Within ML-HSE06, Sc<sub>2</sub>CoVN<sub>4</sub> [P4/mmm] is found to have an estimated band gap of 0.0 eV. MgBaO<sub>2</sub> [P4/nmm] was studied in ML-G0W0 with spin-orbit coupling, where its estimated band gap equals 4.7 eV. Within ML-HSE06, NaAgSrBr<sub>4</sub> [Imma] is found to have an estimated band gap of 4.2 eV. Fr<sub>2</sub>Cs<sub>3</sub>Sb<sub>5</sub>Mo<sub>5</sub>O<sub>30</sub> [P2/c] was studied in an ML model of an optimally tuned hybrid with spin-orbit coupling, where its estimated band gap equals 5.3 eV. CuCd<sub>2</sub>AlS<sub>4</sub> [I-4] was studied in ML-HSE06, where its estimated band gap equals 2.2 eV. Within ML-HSE06, ZnGaGeAs<sub>3</sub> [Cm] is found to have an estimated band gap of 0.6 eV. Within ML-HSE06, ordered CeAlTe<sub>0.5</sub>Se<sub>1.5</sub>S [P-1] is found to have an estimated band gap of 2.8 eV. C<sub>14</sub>H<sub>8</sub>AuFeP<sub>7</sub> [C2/m] was studied in ML-HSE06, where its estimated band gap equals 2.5 eV. Within ML-HSE06, SrLaS₂F [P4/nmm] is found to have an estimated band gap of 1.5 eV. Cu<sub>3</sub>MoO<sub>3</sub>F<sub>3</sub> [R3] was studied in ML-HSE06, where its estimated band gap equals 1.7 eV. Within ML-HSE06, Rb<sub>4</sub>CdW<sub>2</sub>O<sub>6</sub>F<sub>6</sub> [R-3m] is found to have an estimated band gap of 5.6 eV. ZnCrIn<sub>15</sub>Se<sub>16</sub>S<sub>10</sub> [P6<sub>3</sub>22] was studied in ML-HSE06, where its estimated band gap equals 1.1 eV. Sr<sub>5</sub>Sb<sub>2</sub>AsP [P-6m2] was studied in ML-HSE06, where its estimated band gap equals 0.9 eV. Within ML-HSE06, C18H14Cl2O [C2/c] is found to have an estimated band gap of 3.8 eV. SrGe<sub>4</sub>Se<sub>9</sub> [P321] was studied in ML-HSE06, where its estimated band gap equals 2.2 eV. Within ML-HSE06, In12BiTe9As2 [P-31m] is found to have an estimated band gap of 0.0 eV. AgCd<sub>2</sub>AlS<sub>4</sub> [I-42m] was studied in ML-GW (G₀W₀@HSE06), where its estimated band gap equals 3.0 eV. Within ML-HSE06, CsRbOsF<sub>6</sub> [P312] is found to have an estimated band gap of 2.3 eV. Within ML-HSE06, NiIrZnAl [F-43m] is found to have an estimated band gap of 0.0 eV. Within ML-HSE06, CdMnTeO<sub>6</sub> [P312] is found to have an estimated band gap of 3.8 eV. B21Se24N5 [R32] was studied in ML-HSE06, where its estimated band gap equals 2.7 eV. Within ML-HSE06, CaDy<sub>2</sub>Zr<sub>2</sub>Ti<sub>4</sub>Ir<sub>6</sub> [I4/mmm] (remark: 4f levels left out) is found to have an estimated band gap of 0.0 eV. NiCoCrNbO<sub>6</sub> [Pna2<sub>1</sub>] was studied in an ML model of an optimally tuned hybrid with spin-orbit coupling, where its estimated band gap equals 3.3 eV. Tl<sub>2</sub>GaHg<sub>6</sub>Sb<sub>3</sub>S<sub>6</sub>O<sub>12</sub> [R-3] was studied in ML-HSE06, where its estimated band gap equals 1.8 eV. NaCuTe [P63/mmc] was studied in ML-HSE06, where its estimated band gap equals 1.6 eV. Within ML-HSE06, Fe<sub>2</sub>PbBr<sub>6</sub>I<sub>2</sub> [P-3] is found to have an estimated band gap of 2.3 eV. Na<sub>6</sub>SeS<sub>5</sub> [P-62m] was studied in ML-HSE06, where its estimated band gap equals 2.0 eV. VO(PO<sub>4</sub>) (vanadium oxyphosphate) [Cmcm] was studied in ML-HSE06, where its estimated band gap equals 2.9 eV. Within ML-PBE0, H<sub>4</sub>C<sub>4</sub>BrNO<sub>4</sub> [P-42m] is found to have an estimated band gap of 5.3 eV. Ba<sub>2</sub>Ag<sub>7</sub>Ga [P3m1] was studied in ML-HSE06, where its estimated band gap equals 0.0 eV. BaAg3S3 [Fmmm] was studied in ML-HSE06, where its estimated band gap equals 0.0 eV. Within ML-HSE06, Mn<sub>2</sub>(NH<sub>3</sub>)(NH<sub>2</sub>)N [P-1] is found to have an estimated band gap of 1.5 eV.